Q: What does ML-r²SCAN+U give for CrGeMoO9Tb (I4_122)?
A: The electron band mass is 6.7 m_e.